Machine-learning estimates, not calculations

With estimated hybrid DFT (HSE06), we obtain for hafnium diffusing interstitially in orthorhombic YF₃ [Pnma] (charge state +4) a migration barrier of 2.26 eV.
With ML-predicted hybrid DFT (HSE06), we obtain for the (Ga_B + S_N) complex in c-BN a pairing energy (Ga_B⁻ + S_N⁺ + e⁻ → (Ga_B–S_N)⁻, isolated defects minus complex) of 1.3 eV.
Calculations on the (C_O + Cd_La) complex in hexagonal La₂O₃ with ML-estimated hybrid DFT (HSE06) yield a pairing energy (C_O⁻ + Cd_La⁻ → (C_O–Cd_La)²⁻, isolated defects minus complex) of 0.57 eV.
Calculations on the (Na_Si + Cᵢ) complex in HfSiO₄ [I4₁/amd] with ML-estimated hybrid DFT (HSE06) (remark: shallow levels aren't counted) yield a charge-state transition level (2-/-) referenced to the VBM of 4.42 eV.